Machine-learning estimates, not calculations

Calculations on Fm-3m Yb(111) on top of I4/mcm W2B(101) with ML-estimated r2SCAN+rVV10 yield a work per unit area to separate the interface into two free surfaces of 2.8 J/m². Calculations on P6/mmm SrPd5(11-21) on top of P4/mbm Nb3Si2(110) with ML-estimated r2SCAN+rVV10 yield a work per unit area to separate the interface into two free surfaces of 4 J/m². Calculations on P2_13 PdGa(111) on top of Pnma PdGe(011) with ML-estimated r2SCAN+rVV10 yield a work per unit area to separate the interface into two free surfaces of 2.6 J/m². With ML-estimated r2SCAN+rVV10, we obtain for P6/mmm VB2(10-11) on top of Fm-3m PrH2(110) a work per unit area to separate the interface into two free surfaces of 1.9 J/m². With ML-estimated r2SCAN+rVV10, we obtain for I4/mmm Sr3Ti2O7(001) on top of Pnma InSbS3(001) a work per unit area to separate the interface into two free surfaces of 0.4 J/m². With ML-estimated r2SCAN+rVV10, we obtain for Pm-3m MgAu(100) on Imma Ca3GeO(121) (remark: this method failed a lab check: work of separation) a work per unit area to separate the interface into two free surfaces of 1.6 J/m². With ML-estimated r2SCAN+rVV10, we obtain for Pnma ThS2(100) on top of Pm-3m SrZrO3(100) a work per unit area to separate the interface into two free surfaces of 0.5 J/m². With ML-estimated r2SCAN+rVV10, we obtain for the baddeleyite-type HfO2(001)–Be(0001) interface (remark: this method failed a lab check: a work of adhesion's change between two substrates) a reversible work per unit area to separate the interface into two free surfaces of 1.3 J/m². With ML-estimated r2SCAN+rVV10, we obtain for P2_13 PtAl(110) on top of F-43m InP(110) (remark: this method failed a lab check: work of separation) a work per unit area to separate the interface into two free surfaces of 1.8 J/m². Calculations on P4/mmm PdHg(101) on C2/m In2Ge2O7(110) with ML-estimated r2SCAN+rVV10 (remark: this method failed a lab check: work of separation) yield a work per unit area to separate the interface into two free surfaces of 0.8 J/m². With ML-estimated r2SCAN+rVV10, we obtain for Pm-3m BaSnO3(100) on P63/mmc SrCuAs(10-10) a work per unit area to separate the interface into two free surfaces of 1.6 J/m². Calculations on P63/m PrBr3(10-10) on R-3 Te4O9(0001) with ML-estimated r2SCAN+rVV10 yield a work per unit area to separate the interface into two free surfaces of 0.2 J/m². With ML-estimated r2SCAN+rVV10, we obtain for P4/mmm TiAl(001) on top of Aem2 Bi2TeO5(100) (remark: this method failed a lab check: work of separation) a work per unit area to separate the interface into two free surfaces of 3.9 J/m². With ML-estimated r2SCAN+rVV10, we obtain for Pm-3m AuZn(111) on top of R-3m Bi2Te2Se(0001) (remark: this method failed a lab check: work of separation) a work per unit area to separate the interface into two free surfaces of 0.8 J/m². Calculations on Cmcm ZrSi(001) on top of Im-3m Ta(110) with ML-estimated r2SCAN+rVV10 yield a work per unit area to separate the interface into two free surfaces of 3.7 J/m². With ML-estimated r2SCAN+rVV10, we obtain for Cmcm ZrTe5(010) on top of Pm-3m NiAl(110) a work per unit area to separate the interface into two free surfaces of 0.8 J/m².